monolayer ZrS3 in contact with Pt(110) by ML-r2SCAN+rVV10 with HSE06 band edges (remark: this method failed a lab check) -> n-type Schottky barrier height 0.35 eV
MgAu contact on β-Ga2O3(100) by ML-r2SCAN with HSE06 band edges (remark: this method failed a lab check) -> n-type Schottky barrier height 0.14 eV
AlCo5Sn5Te6S8 (space group F-43m) by ML-HSE06 hybrid DFT -> predicted energy band gap 0.68 eV
tetragonal Hf5MnLa3 (space group No. 140), neutral Hf vacancy, hafnium-rich environment by ML-r2SCAN+rVV10 -> ΔE_f 1.80 eV
crystalline Pt in contact with a-SiO2 by ML-r2SCAN meta-GGA (remark: a learned potential made the glass) -> work of adhesion W_ad for rigid separation 0.39 J/m^2
HoCuS2 (space group Pnma), (101) surface, from the bulk band edges by ML-HSE06 hybrid DFT (remark: 4f levels left out) -> E_vac − E_VBM 6.13 eV
monoclinic Sc4GeSeS2 (space group No. 10) by ML-r2SCAN meta-GGA -> shear modulus G 60 GPa
tetragonal BaS3 (barium trisulfide) (space group No. 113), Cl on the S site by ML-r2SCAN+rVV10 with HSE06 band edges (remark: further charges may be stable) -> (+1/0) CTL above the VBM 0.60 eV
wurtzite-stannite CdCu2SiSe4, C on the Se site by ML-HSE06 hybrid DFT (remark: further charges may be stable) -> acceptor ionization energy (0/−1) 0.52 eV
tetragonal Ni3CoCrAl4Nb2 (space group No. 119), neutral Nb vacancy, niobium-rich environment by ML-r2SCAN meta-GGA -> ΔE_f 2.39 eV
rhombohedral BaNiF6 (barium hexafluoronickelate(IV)) (space group No. 166), K on the Ba site, at the defect's most favorable μ limit by ML-r2SCAN with HSE06 band edges (remark: further charges may be stable) -> defect formation energy with E_F halfway between the VBM and CBM 1.30 eV
tetragonal Ba3As2B (space group No. 119) by ML-r2SCAN+rVV10 (remark: without LO-TO splitting) -> top zone-centre optical mode 984 cm⁻¹
rhombohedral SnZrBa3O6 (21-31) (space group No. 148) by ML-r2SCAN meta-GGA -> E_vac − E_VBM 3.21 eV
SnAlMn2O6 (space group P4mm) by ML-HSE06 hybrid DFT -> predicted energy band gap 1.52 eV
SrZrO3–AgNbO3 heterointerface on KSbO3(001) by an ML model of a dielectric-dependent hybrid with spin–orbit coupling (remark: this method failed a lab check) -> CBO (second layer relative to the first layer) -2.37 eV
rhombohedral BiPb6TlBGe6O21 (space group No. 155) by ML-r2SCAN meta-GGA -> shear modulus G 25.8 GPa
tetragonal NbNaCs2OF5 (1 0 0) (space group No. 107), from the bulk band edges by ML-HSE06 hybrid DFT -> E_vac − E_VBM 3.72 eV
In solute in Ag at 550 K by ML-r2SCAN meta-GGA -> free energy of solute segregation to grain boundaries -0.13 eV
orthorhombic Hf3P (space group No. 63) by ML-r2SCAN meta-GGA -> ΔE_f -0.82 eV atom⁻¹
tetragonal Cd2Mg2Te3I2 (space group No. 119) by ML-r2SCAN meta-GGA -> shear modulus G 8.5 GPa
Ag3Sn contact on InGaAs2(001) by ML-r2SCAN meta-GGA -> specific interface energy γ_i 0.62 J/m^2
orthorhombic CuRh4Mn3 (space group No. 47) by ML-r2SCAN meta-GGA -> intraband plasma frequency 4.09 eV
monoclinic Th2La2O5Se2 (space group No. 15), calculated at 300 K by ML-r2SCAN meta-GGA -> k_L (no isotope scattering) 6.5 W/mK
orthorhombic PdYSi2 (space group No. 62) by ML-r2SCAN meta-GGA -> predicted energy band gap 0.00 eV